Estimates for ideal, clean interfaces

According to ML-r2SCAN+rVV10, Fd-3m YNi2(110) on F-43m BN(110) (remark: this method failed a lab check: work of separation) has a work of separation of 2.43 J/m².
At the ML-r2SCAN+rVV10 level, Fm-3m Ag(110) on Fm-3m TaC(100) shows a work of separation of 1.58 J/m².
According to ML-r2SCAN+rVV10, a K$_{2}$O(111) (Fm$\bar{3}$m)/CuPN$_{2}$(100) (I$\bar{4}$2d) stack has a work of separation of 1.56 J/m².
According to ML-r2SCAN+rVV10, a LaH$_{2}$(110) (Fm$\bar{3}$m)/LaCuO$_{3}$(01$\bar{1}$2) (R$\bar{3}$c) stack has a work of separation of 4.7 J/m².
According to ML-r2SCAN+rVV10, a FeSi(110) (P2$_{1}$3)/BN(110) (F$\bar{4}$3m) stack has a work of separation of 2.01 J/m².
According to ML-r2SCAN+rVV10, a SrZn$_{2}$P$_{2}$(0001) (P$\bar{3}$m1)/LiI(111) (Fm$\bar{3}$m) stack has a work of separation of 0.7 J/m².
According to ML-r2SCAN+rVV10, I4/mcm Ta2Ni(101) on Pnma TiSi(001) has a work of separation of 3.85 J/m².
At the ML-r2SCAN+rVV10 level, a Ni$_{2}$B(211) (I4/mcm)/PdGa(110) (P2$_{1}$3) stack shows a work of separation of 3.13 J/m².